{"formula": "BaZn(SO4)2", "sg": "C2/m, No. 12", "xc": "ML-r²SCAN+U shifted to the HSE06 gap", "estimated blueshift of the absorption onset from the bandgap [eV]": 0.90}
{"formula": "Ir2Cu3Zn3", "sg": "Pmmm", "xc": "ML-DFT (r2SCAN)", "optical reflectivity R at 650 nm [%]": 56}
{"formula": "Ba2Ga3Ir2Pd", "sg": "F-43m, No. 216", "xc": "ML-DFT (r2SCAN)", "optical reflectivity R at 633 nm [%]": 51}
{"formula": "Pt5NiIn2", "sg": "I4/mmm, No. 139", "xc": "ML-DFT (r2SCAN)", "width of the photon-energy range with hyperbolic dispersion [eV]": 0.00}
{"formula": "BaAlAuGe3", "sg": "P1, No. 1", "xc": "ML-DFT (r2SCAN)", "remark": "probably metallic, and in good metals electrons carry most of the heat", "minimal lattice thermal conductivity (k_min) [W/mK]": 0.54}
{"formula": "AlIrF6", "sg": "R-3, No. 148", "xc": "ML-DFT (r2SCAN)", "CB1–CB2 separation within the CBM spin channel [eV]": 0.0}
{"formula": "CdCuPd3O8", "sg": "R-3m, No. 166", "xc": "ML-r²SCAN+U", "tensile modulus [GPa]": 111}
{"formula": "BeCN2", "sg": "R-3m, No. 166", "xc": "ML-hybrid DFT (HSE06)", "optical anisotropy Δn": 0.68}
{"formula": "ordered Mg0.4Cd0.2Zn0.4Te", "sg": "I-4m2, No. 119", "case": "Sb(Te), at the allowed chemical potentials that minimize its formation energy", "xc": "ML-r²SCAN+rVV10 with HSE06 band edges", "remark": "further charges may be stable", "ΔEf(q = 0) with the Fermi energy at the VBM [eV]": 1.2}
{"formula": "Sr2CdHg2C5N10", "sg": "F222, No. 22", "xc": "ML-r²SCAN+rVV10", "atomization energy per atom [eV/atom]": 5.0}
{"formula": "SrOs", "sg": "Pnma, No. 62", "xc": "ML-DFT (r2SCAN)", "ħω_p,min [eV]": 1.2}
{"formula": "Sr9Fe2N8", "sg": "C2/m, No. 12", "xc": "ML-DFT (r2SCAN)", "maximum sphere-projected spin moment [μB]": 1.7}
{"formula": "Ag2GeS3", "sg": "Cc", "xc": "ML-DFT (r2SCAN)", "polaronic hole mass [m_e]": 1.2}
{"formula": "CoNi5Zn4", "sg": "P4/mmm", "xc": "ML-DFT (r2SCAN)", "optical absorption per unit volume of a small spherical particle in water between 400 and 700 nm [μm²/μm³]": 21}
{"formula": "La2Pd4InZn", "sg": "P-3m1, No. 164", "xc": "ML-DFT (r2SCAN)", "stiffness matrix element C12 [GPa]": 78}
{"formula": "SnO(TeO4)", "sg": "C2/c, No. 15", "xc": "ML-DFT (r2SCAN)", "ΔE(VB1–VB2) [eV]": 0.15}
{"formula": "Na6U3Se2O16", "sg": "C2", "xc": "ML-DFT (r2SCAN)", "total intensity of the IR-active modes [km/mol]": 19525}
{"formula": "CaAsO3", "sg": "Pnma, No. 62", "xc": "ML-r²SCAN+U", "vibrational Helmholtz free energy at 298 K [meV per atom]": 35}
{"formula": "Pd2Ag3Au7", "sg": "P2/m, No. 10", "xc": "ML-DFT (r2SCAN)", "imaginary dielectric function ε2 (interband only) at 1 eV": 19}
{"formula": "Sc2ThS5", "sg": "Pnma, No. 62", "xc": "ML-DFT (r2SCAN)", "position of the strongest infrared absorption band [cm-1]": 215}
{"formula": "Mn3CoAsHO4F6", "sg": "P-1, No. 2", "xc": "ML-r²SCAN+U+rVV10", "V/N [A^3/atom]": 12}
{"formula": "CsSnSb", "sg": "Pnma, No. 62", "case": "Sn(Cs), at the allowed chemical potentials that minimize its formation energy", "xc": "ML-r²SCAN+rVV10 with HSE06 band edges", "remark": "further charges may be stable", "ΔEf(q = +2) with the Fermi energy at the VBM [eV]": 1.0}
{"formula": "CaMgGe2", "sg": "Pnma, No. 62", "xc": "ML-DFT (r2SCAN)", "atomization energy per atom [eV/atom]": 3.3}
{"formula": "a-Co62B14Mo24", "xc": "ML-DFT (r2SCAN)", "remark": "a learned potential made the glass", "average number of nearest neighbors per atom": 12}
{"formula": "K3LuCl6", "sg": "F-43m, No. 216", "xc": "ML-r²SCAN0", "V/N [A^3/atom]": 33}
{"formula": "RuRh2Au2", "sg": "Immm, No. 71", "xc": "ML-DFT (r2SCAN)", "product of bulk resistivity and mean free path (ρ0λ) along the optimal axis [×10⁻¹⁶ Ω m²]": 6.5}
{"formula": "SrAg8Ni4", "sg": "I4/mmm", "xc": "ML-DFT (r2SCAN)", "imaginary dielectric function ε2 (interband only) at 1.5 eV": 21}
{"formula": "Zr4MgPd5", "sg": "P4/mmm, No. 123", "xc": "ML-DFT (r2SCAN)", "stiffness matrix element C12 [GPa]": 128}
{"formula": "CdGa2TeS2O", "sg": "P1, No. 1", "xc": "ML-r²SCAN+rVV10 shifted to the HSE06 gap", "static index of refraction (electronic only)": 2.4}
{"formula": "Ag2ScGaS4", "sg": "I-4", "xc": "ML-r²SCAN+rVV10 and r²SCAN", "max. coupling kt² [%]": 1.1}
{"formula": "Pd7SnSb2", "sg": "I4/mmm, No. 139", "xc": "ML-DFT (r2SCAN)", "Re(ε) at 633 nm": -10}
{"formula": "Im-3m Li (110)/Fm-3m Co2MnGe (100), lattice match 4", "xc": "ML-r²SCAN+rVV10", "shortest distance across the interface [Å]": 2.5}